Approximate values from a learned model for known or invented materials (not first-principles results)

With ML-r²SCAN, we obtain for RuCoAlGe (ruthenium cobalt aluminum germanide) (P6̄c2) a bare plasma frequency ωpl of 4.19 eV.

Calculations on CePd₄P₂ (cerium palladium phosphide) (Pnma) with ML-r²SCAN yield a bare plasma frequency ωpl of 2.12 eV.